Approximate values from a learned model (not calculations):

Ga2LiScSe6Te [P1, triclinic]
functional: ML-r2SCAN
me*: 0.79 m_0

Al2Ba2Se5 [P21/c, monoclinic]
functional: ML-r2SCAN
me*: 0.65 m_0

RbTe2Tm [R-3m, rhombohedral]
functional: ML-r2SCAN
me*: 0.46 m_0

Ag4AlRh3Se8 [P-4, tetragonal]
functional: ML-r2SCAN
me*: 0.42 m_0

Br2GeS [Pnna, orthorhombic]
functional: ML-r²SCAN+rVV10
me*: 0.73 m_0

zinc orthoarsenate (Zn3(AsO4)2) [P21/c, monoclinic]
functional: ML-r2SCAN
me*: 0.36 m_0

Ag3As3BaSr2 [P3m1, trigonal]
functional: ML-r2SCAN
me*: 0.106 m_0

Au2Br6Te [R-3, rhombohedral]
functional: ML-r²SCAN+rVV10
me*: 0.96 m_0

GaCsCl4 [Pnna]
functional: ML-r²SCAN+rVV10
me*: 0.59 m_0

AsLa3Te3 [I4132, cubic]
functional: ML-r²SCAN+rVV10
me*: 0.41 m_0

Bi3AlTe6 [Cmc21]
functional: ML-r²SCAN+rVV10
me*: 0.29 m_0

Sr3FeGe5O14 [C2]
functional: ML-r²SCAN+U
me*: 0.41 m_0

Cs2KInH6 [Fm-3m]
functional: ML-r2SCAN
me*: 0.37 m_0

Fe3Ge2Mo2O10 [R3, rhombohedral]
functional: ML-r²SCAN+U
me*: 10.2 m_0

Al4B2Ba2Ge3O21Sr4 [P1, triclinic]
functional: ML-r2SCAN
me*: 0.49 m_0

Tl2YPuSe4 [P2/m]
functional: ML-r²SCAN+rVV10
me*: 9.4 m_0

Cr2GeMnO6 [R3, rhombohedral]
functional: ML-r²SCAN+U
me*: 2.8 m_0

KInBrI [P4mm]
functional: ML-r²SCAN+rVV10
me*: 0.34 m_0

Na2RaSe4Sn [I222, orthorhombic]
functional: ML-r²SCAN+rVV10
me*: 0.50 m_0

sodium hexafluoroantimonate(V) (NaSbF6) [Ia-3, cubic]
functional: ML-r2SCAN
me*: 0.86 m_0

Mg2O6PaTl [Cmm2, orthorhombic]
functional: ML-r2SCAN
me*: 0.60 m_0

Ga2Li2SSe3 [C2, monoclinic]
functional: ML-r2SCAN
me*: 0.29 m_0

Ba3S8V2 [R-3m, rhombohedral]
functional: ML-r²SCAN+rVV10
me*: 2.02 m_0

AgBiF4 [P4/mmm]
functional: ML-r2SCAN
me*: 0.59 m_0